# Machine-learning estimates for known or invented materials (not simulated directly)

crystal	symmetry	theory	E_ad of O using RPBE [eV]
Y8Sn3ScON2F(001) surface	P21	ML-RPBE	-2.02